Surrogate-model predictions

C [Fd-3m], B on C's site next to interstitial Cu
functional: surrogate HSE06 hybrid DFT
remark: shallow levels aren't counted
trap level E$_{t}$ − E$_{v}$ (0/−1): 4.76 eV

zinc-blende Si$_{0.5}$Ge$_{0.5}$, Ga$_\text{Si}$–Pt$_\text{Si}$ center, alloy with ordered site occupancy
functional: ML-predicted HSE06 hybrid DFT
binding energy E$_{b}$ for Ga$_\text{Si}^{-1}$ + Pt$_\text{Si}^{+1}$ ⇌ (Ga$_\text{Si}$-Pt$_\text{Si}$)$^{0}$ (positive = bound): 0.28 eV

4H-SiC [P63mc], S on C's site next to Te on C's site
functional: estimated HSE06 hybrid DFT
binding energy E$_{b}$ for S$_\text{C}^{+2}$ + Te$_\text{C}^{0}$ ⇌ (S$_\text{C}$-Te$_\text{C}$)$^{+2}$ (positive = bound): 0 eV

hexagonal La$_{2}$O$_{3}$, zirconium diffusing interstitially, +2 charge state
functional: surrogate r2SCAN meta-GGA
migration barrier: 1.59 eV